Estimates for ideal, clean interfaces

We ran ML-estimated r2SCAN+rVV10 on a film of Fm-3m diiridium phosphide (100) on Pm-3m nickel monoaluminide (110) and found that its work of separation is 4.98 J/m2.

When a film of Pm-3m TmAu(110) on R-3m cesium dichloroiodide (11-20) is calculated with ML-estimated r2SCAN+rVV10 (remark: this method failed a lab check: work of separation), the work of separation is 1.77 J/m2.

When I4/mcm Ir3Si(101) on F-43m AlP(110) is calculated with ML-estimated r2SCAN+rVV10 (remark: this method failed a lab check: work of separation), the work of separation is 2.8 J/m2.

When a film of Pnma IrGe(001) on Pnma hafnium monosilicide (001) is calculated with ML-estimated r2SCAN+rVV10, the work of separation is 2.85 J/m2.

When a film of Fm-3m nickel(110) on Pmna PdP2O6(010) is calculated with ML-estimated r2SCAN+rVV10 (remark: this method failed a lab check: work of separation), the work of separation is 1.1 J/m2.

When a film of C2/m HgCdO2(11-1) on P42/mnm manganese dioxide (101) is calculated with ML-estimated r2SCAN+rVV10, the work of separation is 1.27 J/m2.

We ran ML-estimated r2SCAN+rVV10 on a film of P4/mmm iron platinum (100) on P63/m Ti3Se4(10-10) and found that its work of separation is 2.68 J/m2.

We ran ML-estimated r2SCAN+rVV10 on a film of F-43m cadmium telluride (100) on Imm2 SrSi6N8(100) and found that its work of separation is 0.83 J/m2.

When a film of Pm-3m MgAu(100) on Cmcm CsCuO(100) is calculated with ML-estimated r2SCAN+rVV10 (remark: this method failed a lab check: work of separation), the work of separation is 0.89 J/m2.

We ran ML-estimated r2SCAN+rVV10 on a film of Pnnm calcium chloride (110) on I-42m Cu2HgGeS4(001) and found that its work of separation is 0.32 J/m2.

When a film of Pbcn divanadium carbide (110) on Fm-3m cesium hexachloroplatinate (100) is calculated with ML-estimated r2SCAN+rVV10 (remark: this method failed a lab check: work of separation), the work of separation is 0.72 J/m2.

When a film of Pm-3m YMg(100) on Pm-3m Ba3SnO(100) is calculated with ML-estimated r2SCAN+rVV10, the work of separation is 1.72 J/m2.

When Fm-3m Au(111) on I4/mcm Mo2B(001) is calculated with ML-estimated r2SCAN+rVV10, the work of separation is 3.64 J/m2.

We ran ML-estimated r2SCAN+rVV10 on a film of P63mc Ru7B3(0001) on Pm-3m MgPd(111) and found that its work of separation is 3.3 J/m2.

When a film of P63/mmc Zr3Al3C5(0001) on Pm-3m TmIn3(111) is calculated with ML-estimated r2SCAN+rVV10, the work of separation is 2.25 J/m2.

When a film of P4/nmm TaMoN(001) on Pnna GeAsSe(001) is calculated with ML-estimated r2SCAN+rVV10 (remark: this method failed a lab check: work of separation), the work of separation is 0.83 J/m2.